Machine-learning estimates, not calculations

According to ML-estimated r2SCAN+rVV10, I4/mcm W2B(101) on I4/mmm TiH2(101) has a work of separation of 3.83 J/m².

According to ML-estimated r2SCAN+rVV10, tetragonal PbTiO₃(210) covered by cubic ScSe(100) (remark: this method failed a lab check: work of separation) has a work of separation of 1.77 J/m².

According to ML-estimated r2SCAN+rVV10, monoclinic ZrS₃(001) covered by cubic CsAu(110) has a work of separation of 0.39 J/m².

At the ML-estimated r2SCAN+rVV10 level, cubic SrHg(110) covered by pyrite CuS₂(100) shows a work of separation of 1.87 J/m².

At the ML-estimated r2SCAN+rVV10 level, cubic CoAl(110) covered by hexagonal Sc₅Ge₃(101̄0) shows a work of separation of 3.38 J/m².

At the ML-estimated r2SCAN+rVV10 level, trigonal CaMg₂As₂(101̄1) covered by hexagonal YSF(101̄0) shows a work of separation of 0.63 J/m².

At the ML-estimated r2SCAN+rVV10 level, I41md NbP(001) on Fm-3m LaN(100) (remark: this method failed a lab check: work of separation) shows a work of separation of 2.26 J/m².

At the ML-estimated r2SCAN+rVV10 level, fcc Cu(100) covered by CrSi2-type TaGe₂(101̄0) shows a work of separation of 2.73 J/m².